These calculated values have been blurred a little, so none is exact

Task: estimate the approximate HSE06 result for Nb at a site normally held by Hf directly beside C at a site normally held by O in monoclinic HfO2 [P21/c].
Answer: binding energy (attraction positive) for C_O(+2) + Nb_Hf(+1) → C_O–Nb_Hf(+3) 0.29 eV